Estimates from a network trained on simulations for real and hypothetical materials (not calculations)

| Formula | Symmetry | Functional | Remark | Estimated electronic band gap [eV] |
|---|---|---|---|---|
| HgMg3S4 | Pm | ML-r2SCAN | - | 2.33 |
| Ra2Pd3Ba | C2/m | ML-r2SCAN | - | 0.00 |
| C5H4N2O5Pb | P2_1/c | ML-r2SCAN+rVV10 | - | 3.09 |
| Co2CaSi3 | I4/mmm | ML-r2SCAN | - | 0.00 |
| PuErI6 | R-3 | ML-r2SCAN+rVV10 | 4f levels left out | 0.91 |
| InGaCuO2 | P-3 | ML-r2SCAN+rVV10 | - | 0.00 |
| TiCd2Te4 | I-4 | ML-r2SCAN | - | 0.97 |
| Mg10Sb5S3O2 | P6_3/mmc | ML-r2SCAN | - | 0.00 |